# Learned estimates of DFT results for known or invented materials

[ML-r2SCAN+rVV10 with HSE06 band edges] P63/mmc Ti3SiC2(10-12) on P4mm PbTiO3(100) (remark: this method failed a lab check): n-type barrier height = 0.3 eV
[ML-r2SCAN+rVV10 with HSE06 band edges] Cmcm ZrSi2(010) on P63/mmc BaAgSb(0001) (remark: this method failed a lab check): n-type barrier height = 0.8 eV
[ML-r2SCAN+rVV10 with HSE06 band edges] zinc antimonate (100) covered by silver(111) (remark: this method failed a lab check): n-type barrier height = -0.2 eV
[ML-r2SCAN+rVV10 with HSE06 band edges] K2MgH4(001) covered by PtSn(10-10) (remark: this method failed a lab check): n-type barrier height = 2.2 eV
[ML-r2SCAN+rVV10 with HSE06 band edges] cesium hexachloroplatinate (100) covered by Nb6C5(021), coincidence cell 2 (remark: this method failed a lab check): n-type barrier height = 0.9 eV
[ML-r2SCAN+rVV10 with HSE06 band edges] molybdenum diselenide (0001) covered by LuRh2(110) (remark: this method failed a lab check): n-type barrier height = 0.5 eV
[ML-r2SCAN+rVV10 with HSE06 band edges] CdZnTe2(100) [zincblende (110)] covered by LaRh(010) (remark: this method failed a lab check): n-type barrier height = 0.6 eV
[ML-r2SCAN+rVV10 with HSE06 band edges] Pm-3m SrMg(110) on P3221 SiO2(01-11) (remark: this method failed a lab check): n-type barrier height = 2.0 eV